Estimates for ideal, clean interfaces

Within ML-estimated r2SCAN+rVV10, the cubic RuAl(111)/cubic AlAs(111)A interface (remark: this method failed a lab check: work of separation) is found to have a work of separation of 4.17 J m-2.
Within ML-estimated r2SCAN+rVV10, the interface between K(110) and rock salt-structured TaC(001) (remark: this method has passed no lab check, and failed one on pairs that react) is found to have a work of separation of 0.78 J m-2.